A fitted model's guesses for real and hypothetical materials:

Crystal  Space group  Case  Theory  Remark  Result
KMnO4  Pnma  -  ML-r²SCAN  -  optical dielectric constant 2.96
interface of Ba0.5Sr0.5ZrO3 with Ba0.5Sr0.5HfO3, strained to PrScO3 (001)  -  -  an ML model of a dielectric-dependent hybrid+SOC  this method failed a lab check  conduction band offset Ec(Ba0.5Sr0.5HfO3) − Ec(Ba0.5Sr0.5ZrO3) 0.44 eV
tetragonal Sr4Ca11CuO16  I4/mmm  -  ML-r²SCAN  -  estimated band-gap energy 0.96 eV
a-Al–Mg–Sr–Si–O (13.6 at.% Al, 11.1 at.% Mg, 9.8 at.% Sr, 8.1 at.% Si and 57.4 at.% O)  -  -  an ML model of a learned potential  -  mass density 3.23 g/cc
bilayer of InC3NH4I  -  -  ML-r²SCAN+rVV10  this method failed a lab check  work of separation 0.217 J/m²
Zn2InPSe2  R3m  (11-20) surface  ML-r²SCAN+rVV10  -  ionisation energy 5.73 eV
monoclinic SrCuIn(101) surface  P2_1/m  -  ML-r²SCAN  -  workfunction 2.56 eV
3C-SiC–amorphous Hf0.6Zr0.4O2 interface  -  -  ML-r²SCAN with hybrid band edges, after melting in r²SCAN  this method failed a lab check  conduction band offset Ec(Hf0.6Zr0.4O2) − Ec(3C-SiC) 2.17 eV
cubic NbCoPb(100) surface  Fd-3m  -  ML-r²SCAN  -  ionisation energy 3.87 eV
ML PtTe2/PdTe2  -  -  ML-r²SCAN+rVV10 with HSE06 band edges  this method failed a lab check  electron Schottky barrier 0.67 eV
tetragonal Hf5P10Se18S12  I-4  at T = 300 K  ML-r²SCAN+rVV10  -  monoisotopic lattice thermal conductivity 0.88 W/m·K
cubic PaIr3(100)/tetragonal PbTiO3(100) interface  -  -  ML-r²SCAN+rVV10 with HSE06 band edges  this method failed a lab check  electron Schottky barrier 0.49 eV
rhombohedral Al8InGa7Ag16  R-3  -  ML-r²SCAN  -  enthalpy of formation 0.02 eV per atom
Cu3Au(111) coating on corundum-type Ga2O3(11−20)  -  -  ML-r²SCAN+rVV10  this method failed a lab check  work of separation 1.14 J/m²
Rh5AgIn4  P4/mmm  -  ML-r²SCAN  -  enthalpy of formation -0.38 eV per atom
interface of InAsP (P content 56.25%) with InAs, strained to InAs0.4375P0.5625 (001)  -  -  ML-HSE06+SOC  this method failed a lab check  valence band offset Ev(InAs0.4375P0.5625) − Ev(InAs) -0.28 eV